Wherever a method is named below, the value is a machine-learned estimate of what it would give, not a calculation or measurement. Some random noise has been added.

For the Cu(111)/ZrO2(-111) (baddeleyite structure) boundary decorated with 1 ML of S (remark: this method failed a lab check: a work of adhesion's change between two substrates), the ML-r2SCAN+rVV10 work of separation (relaxed, with the impurity staying on whichever surface gives the lower energy) is about 0.2 J/m².
Note on the interface between Ag(001) and Fe2P-type Pd2Si(11-21) containing 6.6e14 atoms/cm² of N (remark: this method has passed no lab check, and failed one on pairs that react): work of separation after relaxation with ML-r2SCAN+rVV10 is about 1.37 J/m2.
According to ML-r2SCAN, the relaxed separation work for V-ended V2AlC(0001) (211 MAX structure) coated with Cu(001), with a sheet density of 3.0e14 Cr atoms per cm² at the boundary (remark: not checked against measurements) equals 3.9 J/m².
In the ML-r2SCAN description of SrO(001) (rock salt structure) covered first with N at 0.44 monolayer coverage and then with Ni(001) (remark: not checked against measurements), the film-substrate work of separation (including relaxation, with the impurity remaining on the surface where it is more stable) is about 0.54 J/m².
What does ML-r2SCAN give for the relaxed work of separation (cost per unit area of detaching the film, with the impurity on the more favourable face) of Ni(001) on HfO2(101) (tetragonal zirconia structure) with 2/3 ML of H where the two meet (remark: not checked against measurements)? 0.5 J/m².
When an interface holding 4.5e14 atoms/cm² of Cl between Sn(100) and Sc-ended ScB2(0001) (aluminium diboride structure) (remark: this method has passed no lab check, and failed one on pairs that react) is treated with ML-r2SCAN+rVV10, the relaxed adhesion energy (work per area to split the interface, minimized over which surface keeps the impurity) is about 1.05 J/m².
For reference, the ML-r2SCAN+rVV10 impurity-modified work of separation for Ir(111) deposited over C at an areal density of 11.1 nm^-2 on ZrO2(111) (baddeleyite structure) (remark: this method failed a lab check: a work of adhesion's change between two substrates) is about 0.8 J/m².
Going by ML-r2SCAN, the work of separation for TaN(001) (rock salt structure) covered first with S at an areal density of 10.4 nm^-2 and then with TiN(001) (remark: not checked against measurements) should be about 0.93 J/m².
For Ru(0001) deposited over Cl at 1/2 monolayer coverage on TaN(001) (rock salt structure) (remark: not checked against measurements), we find the ML-r2SCAN relaxed work of separation to be 0.6 J/m².
Evaluating the separation energy per unit area (after relaxation, impurity kept on the side that minimizes the energy) for the Ag(111)-on-β-YF3-type YF3(001) interface carrying Cl impurities at 1.1e15 cm⁻² (remark: not checked against measurements) with ML-r2SCAN gives 0.4 J/m2.
With ML-r2SCAN, the interfacial work of separation (both surfaces relaxed, impurity retained by the one that binds it more strongly) for the Ni(111)/tetragonal zirconia-type ZrO2(101) stack with Zr at 1/4 monolayer coverage between the layers (remark: not checked against measurements) is about 1.3 J/m².
We consider the interface between Cr(110) and baddeleyite-type HfO2(-111) containing an amount of Al equivalent to 0.57 ML (remark: this method failed a lab check: a work of adhesion's change between two substrates), for which the ML-r2SCAN+rVV10 relaxed separation work (lower of the values for leaving the impurity on the film or on the substrate) is about 1.5 J/m2.
In ML-r2SCAN+rVV10, the relaxed work of separation (cost per unit area of detaching the film, with the impurity on the more favourable face) associated with Pd(001) on PtCoO2(11-20) (delafossite structure) with an amount of H equivalent to 0.18 ML trapped beneath the film (remark: this method has passed no lab check, and failed one on pairs that react) is about 2.4 J/m².
Within the ML-r2SCAN+rVV10 approximation, the relaxed separation energy per unit area for Ca(001) in contact with Hf-ended HfB2(0001) (aluminium diboride structure) across an interface containing 0.50 ML of S (remark: this method has passed no lab check, and failed one on pairs that react) takes the value 2.10 J/m2.
At the ML-r2SCAN level, the interfacial work of separation for an interface holding 9.8 Si atoms per square nanometre between Sb(0001) and Hf-ended aluminium diboride-type HfB2(0001) (remark: not checked against measurements) is about 0.4 J/m².
The interfacial work of separation (both surfaces relaxed, impurity retained by the one that binds it more strongly) obtained with ML-r2SCAN for Ag(111) in contact with Al-ended 211 MAX-type Ti2AlC(0001) across an interface containing Cl at a coverage of 0.56 ML (remark: not checked against measurements) is 0.25 J/m2.
The relaxed interfacial work of separation obtained with ML-r2SCAN+rVV10 for NiAl(110) in contact with K-ended cubic perovskite-type KMgF3(001) across an interface containing Cl impurities at 4.2e14 cm⁻² (remark: this method failed a lab check: a work of adhesion's change between two substrates) is 0.5 J/m2.
